Read every value below as a machine-learned estimate of what the stated method would give, not as a calculation or measurement. Some random noise has been added.

The entry for the Au(111)/PdCoO2(01-12) (delafossite structure) junction incorporating 1.0e15 atoms/cm² of Cl (remark: this method has passed no lab check, and failed one on pairs that react) records the ML-estimated r2SCAN+rVV10 relaxed separation work (lower of the values for leaving the impurity on the film or on the substrate) as about 1.3 J/m2.
The relaxed work of separation (impurity left on the energetically preferred surface) obtained with ML-estimated r2SCAN+rVV10 for an overlayer of Au(001) on NaCl(001) (rock salt structure) with 6.5 Cl atoms per square nanometre at the buried interface (remark: this method failed a lab check: a work of adhesion's change between two substrates) is 0.4 J/m².
For Ni(111) deposited over B at a dose of 5.0e14 cm^-2 on rutile-type IrO2(110) (remark: this method has passed no lab check, and failed one on pairs that react), ML-estimated r2SCAN+rVV10 gives the work of separation (relaxed separated slabs minus the joined interface, per unit area, with the impurity on its preferred side) as 2.9 J/m2.
At the ML-estimated r2SCAN level, the work of separation for the In(101)/MoC(10-11) (tungsten carbide structure) stack with O at 0.67 monolayer coverage between the layers (remark: not checked against measurements) is about 0.8 J/m2.
We report the ML-estimated r2SCAN relaxed work of adhesion for C54-type TiSi2(010) coated with Ru(0001), with C at an areal density of 12.3 nm^-2 at the boundary (remark: not checked against measurements) as 2.99 J/m².
